Values estimated by a neural network for materials that may not exist (not simulated directly).

ML-r2SCAN run on rhombohedral Mo3W5Nb4(01-12) slab in R-3m finished: γ_surf = 3.36 J/m2
ML-r2SCAN run on rhombohedral Pd3Cu6Al7Yb9(01-18) slab in R-3m finished: γ_surf = 1.21 J/m2